Estimates, from a fitted model

# ML-estimated forbidden gap [eV]; ML-estimated Hill shear modulus [gigapascals]
Li<sub>2</sub>Ti<sub>3</sub>Bi<sub>3.6</sub>Eu<sub>0.4</sub>O<sub>12</sub>: 3.11, 44
CrCdSr<sub>2</sub>O<sub>6</sub>: 1.84, 36
Y<sub>0.8</sub>Al<sub>1.2</sub>As<sub>4</sub>O<sub>13</sub>: 5.00, 38
Rb<sub>5</sub>Li<sub>5.94</sub>S<sub>0.06</sub>B<sub>11</sub>O<sub>22</sub>: 6.32, 22
GaCs<sub>3</sub>N<sub>2</sub>: 1.47, 9
Ba<sub>0.02</sub>Sr<sub>0.98</sub>CaGaGeN: 0.75, 39
InCuSe<sub>0.53</sub>S<sub>1.47</sub> (#122): 1.33, 25
SnGaAl<sub>5</sub>Se<sub>7</sub>S<sub>3</sub>: 2.80, 18